# A fitted model's guesses for known or invented materials

1. RbC2N2I3 (space group Pmmn, no. 59): ML-GW (G₀W₀@r²SCAN) estimated energy gap 5.60 eV